Formula	Space group	Method	Elastic constant (C66) [GPa]
Nb2PtSe2S4	C2/m	ML-r2SCAN+rVV10	11
Ba3Li2MnZn6N8	P-1	ML-r²SCAN	52
CaIn2Ga3Sb3MoO17	Cm	ML-r2SCAN+U	63
CrNbZrO6	Pm	ML-r2SCAN+U	159
FeScO(PO4)	P21/c	ML-r2SCAN+U	48
RuAlSb2	I-42d	ML-r2SCAN+rVV10	47
Y5PtSe4	I4/mmm	ML-r²SCAN	79
In2GeTe6	C2/c	ML-r2SCAN+rVV10	10
ζ-Fe2N-type V2C	-	ML-r²SCAN	130
BaSn3Pd2Se7	Cm	ML-r2SCAN+rVV10	16
C6H10EuV3O11As2	C2/c	ML-r2SCAN+rVV10	21
Ca6Pr3LuTl2O15	P21/c	ML-r2SCAN+U	52
NiCoIr2	Cmcm	ML-r²SCAN	132
Y2IrRh	Pmc21	ML-r²SCAN	40
La7In2Cu2Ge6Au3	C2/m	ML-r²SCAN	46
SrZn2InGa	Imm2	ML-r²SCAN	30
BaCuSi	Pmn21	ML-r²SCAN	21
MoNbRu	P21/m	ML-r²SCAN	99
Mg2CdF6	Cc	ML-r2SCAN+U	36
S2TaN3	Cmc21	ML-r²SCAN	21
Rh5Al6	Immm	ML-r²SCAN	102
Nd2MgCdBi6Te14	P21/m	ML-r2SCAN+rVV10	20
Ti4TaIr	P4/mmm	ML-r²SCAN	49
KZnInSe3	Cm	ML-r2SCAN+rVV10 and r2SCAN	12